Estimated by a model fitted to DFT

According to estimated r2SCAN+rVV10, a W(110) (Im-3m)/Al(100) (Fm-3m) stack has an ideal work of separation of 4.36 J m-2.
According to estimated r2SCAN+rVV10, a Sr3V2O8(0001) (R-3m)/La4Ti3O12(01-12) (R-3) stack has an ideal work of separation of 1.73 J m-2.
According to estimated r2SCAN+rVV10, a Ta2C(10-10) (P-3m1)/NbIr(101) (P4/mmm) stack has an ideal work of separation of 5.35 J m-2.
At the estimated r2SCAN+rVV10 level, an In(110) (I4/mmm)/Ni2B(101) (I4/mcm) stack shows an ideal work of separation of 2.74 J m-2.
According to estimated r2SCAN+rVV10, a CaSO4(001) (Cmcm)/La2O3(0001) (P-3m1) stack has an ideal work of separation of 0.67 J m-2.
According to estimated r2SCAN+rVV10, an Ar(110) (Fm-3m)/RbCl(110) (Fm-3m) stack has an ideal work of separation of 0.08 J m-2.
According to estimated r2SCAN+rVV10, a LaPb3(111) (Pm-3m)/Mo3Ge(111) (Pm-3n) stack has an ideal work of separation of 2.55 J m-2.
At the estimated r2SCAN+rVV10 level, an YbIn(110) (Pm-3m)/Ga(001) (Cmce) stack shows an ideal work of separation of 1.83 J m-2.
According to estimated r2SCAN+rVV10, Fm-3m ThSe(100) on P63/mmc Ru(10-11) has an ideal work of separation of 3.09 J m-2.
According to estimated r2SCAN+rVV10, a Pt(110) (Fm-3m)/SrTl(111) (Pm-3m) stack has an ideal work of separation of 3.25 J m-2.
At the estimated r2SCAN+rVV10 level, the interface between Ba(110) and LaGaO3(120) (remark: this method failed a lab check: a work of adhesion's change between two substrates) shows an ideal work of separation of 1.59 J m-2.
According to estimated r2SCAN+rVV10, a MoGe2(101) (Pnma)/Na(110) (Im-3m) stack has an ideal work of separation of 1.42 J m-2.
According to estimated r2SCAN+rVV10, an AuSn(10-11) (P63/mmc)/CoAl(110) (Pm-3m) stack has an ideal work of separation of 2.47 J m-2.
At the estimated r2SCAN+rVV10 level, a SnTe(110) (Fm-3m)/BiPO4(10-10) (P3121) stack shows an ideal work of separation of 0.41 J m-2.
According to estimated r2SCAN+rVV10, the interface between Hf(0001) and AlF3(11−20) (remark: this method failed a lab check: a work of adhesion's change between two substrates) has an ideal work of separation of 1.13 J m-2.
At the estimated r2SCAN+rVV10 level, a TbZn(100) (Pm-3m)/CuAl2(211) (I4/mcm) stack shows an ideal work of separation of 2.66 J m-2.
According to estimated r2SCAN+rVV10, a LaMg3(111) (Fm-3m)/ZrW2(111) (Fd-3m) stack has an ideal work of separation of 3.81 J m-2.
At the estimated r2SCAN+rVV10 level, I41/amd Mo2N(101) on Cmce Ga(001) shows an ideal work of separation of 3.83 J m-2.
At the estimated r2SCAN+rVV10 level, P63/mmc Tb(0001) on Im-3m Nb(110) shows an ideal work of separation of 3.11 J m-2.
According to estimated r2SCAN+rVV10, P21/m HfS3(001) on Ia-3 Lu2O3(110) has an ideal work of separation of 0.6 J m-2.
According to estimated r2SCAN+rVV10, a MoO2(100) (P21/c)/Au(111) (Fm-3m) stack has an ideal work of separation of 1.12 J m-2.
According to estimated r2SCAN+rVV10, P4/mbm Ta3B2(111) on P4/mmm CuAu(110) has an ideal work of separation of 3.73 J m-2.
According to estimated r2SCAN+rVV10, an Au(111) (Fm-3m)/Ta5Si3(101) (I4/mcm) stack has an ideal work of separation of 3.36 J m-2.
According to estimated r2SCAN+rVV10, a CdAs2(100) (I4122)/Sc2O2S(0001) (P63/mmc) stack has an ideal work of separation of 0.5 J m-2.
At the estimated r2SCAN+rVV10 level, P6/mmm TaB2(0001) on P63mc CdS(10-10) (remark: this method failed a lab check: work of separation) shows an ideal work of separation of 2.2 J m-2.
According to estimated r2SCAN+rVV10, a Ti5Si3(10-10) (P63/mcm)/LaPb3(100) (Pm-3m) stack has an ideal work of separation of 2.36 J m-2.
At the estimated r2SCAN+rVV10 level, a Ti2InN(0001) (P63/mmc)/SnS2(0001) (P-3m1) stack (remark: this method failed a lab check: work of separation) shows an ideal work of separation of 4.2 J m-2.
According to estimated r2SCAN+rVV10, an YSi(111) (Cmcm)/MoS2(0001) (P63/mmc) stack (remark: this method failed a lab check: work of separation) has an ideal work of separation of 0.69 J m-2.
According to estimated r2SCAN+rVV10, an Ag2BaSnSe4(010) (I222)/InP(111)B (F-43m) stack has an ideal work of separation of 1.01 J m-2.
At the estimated r2SCAN+rVV10 level, a NiAl(110) (Pm-3m)/TiO2(100) (P42/mnm) stack (remark: this method failed a lab check: work of separation) shows an ideal work of separation of 0.8 J m-2.
According to estimated r2SCAN+rVV10, a FePt(001) (P4/mmm)/Cu2ZnGeTe4(001) (I-4) stack (remark: this method failed a lab check: work of separation) has an ideal work of separation of 2.85 J m-2.
According to estimated r2SCAN+rVV10, an YSb(100) (Fm-3m)/YB2(10-11) (P6/mmm) stack has an ideal work of separation of 1.47 J m-2.